Machine-learning estimates for possibly hypothetical materials

Ta4MnNi3O16 (P-1); ML-DD-r2SCANH with spin-orbit coupling; predicted band gap 1.73 eV